Neural-network predictions for possibly hypothetical materials:

Task: estimate the ML-HSE06 result for amorphous As55Al45 oxynitride with 40% N (remark: a learned potential made the glass).
Answer: predicted bandgap with tail states 3.49 eV

Task: estimate the ML-HSE06 result for As64Se36 glass (remark: a learned potential made the glass).
Answer: predicted band gap Eg excluding band-tail states 1.91 eV

Task: estimate the ML-HSE06 result for SiO2-Al2O3-Y2O3 glass (molar ratio 74.2:20.1:5.7) (remark: a learned potential made the glass).
Answer: predicted bandgap with tail states 5.80 eV

Q: What does ML-HSE06 give for Si0.87Mg0.13O1.01N0.57 glass (remark: a learned potential made the glass)?
A: The predicted bandgap with tail states is 4.50 eV.

Q: What does ML-r²SCAN give for Si0.59Mg0.41O0.83N0.51 glass (remark: a learned potential made the glass)?
A: The predicted bandgap with tail states is 3.26 eV.

Q: What does ML-HSE06 give for amorphous Al60Si40 oxynitride with 20% N (remark: a learned potential made the glass)?
A: The predicted bandgap with tail states is 4.51 eV.

Q: What does ML-HSE06 give for Se59Ge16Te16Si9 glass (remark: a learned potential made the glass)?
A: The predicted band gap Eg excluding band-tail states is 2.11 eV.

Task: estimate the ML-r²SCAN result for MgO-Y2O3-Sc2O3 glass (molar ratio 75:21.9:3.1) (remark: a learned potential made the glass).
Answer: predicted bandgap with tail states 3.69 eV

Q: What does ML-HSE06 give for Te35As27Ge21Se9Si8 glass (remark: a learned potential made the glass)?
A: The predicted band gap Eg excluding band-tail states is 1.51 eV.

Task: estimate the ML-HSE06 result for Si0.66Sc0.29La0.05O1.67N0.11 glass (remark: a learned potential made the glass).
Answer: predicted bandgap with tail states 5.00 eV

Q: What does ML-r²SCAN give for La2O3-SiO2-Al2O3 glass (molar ratio 34.5:56.1:9.4) (remark: a learned potential made the glass)?
A: The predicted bandgap with tail states is 4.48 eV.

Task: estimate the ML-HSE06 result for Al2O3-SiO2-TiO2 glass (molar ratio 41.8:44:14.2) (remark: a learned potential made the glass).
Answer: predicted bandgap with tail states 4.52 eV